Formula  Space group  Case  Functional  Result
K3BiO3  P213, cubic  calculated at 300 K  ML-r2SCAN  lattice thermal conductivity 0.91 W/(m K)
Ta2Ni15Rh  Ibam, orthorhombic  -  ML-r2SCAN  daylight through a 10 nm film 16.2 %
CsSrI3  Pnma, orthorhombic  -  ML-r2SCAN+rVV10 shifted to the HSE06 gap  refractive index at long wavelengths 1.79
film of CuGaS2(103) on TiNb3O6(10-11)  -  -  ML-r2SCAN+rVV10 with HSE06 band edges  conduction offset (film less substrate) 0.71 eV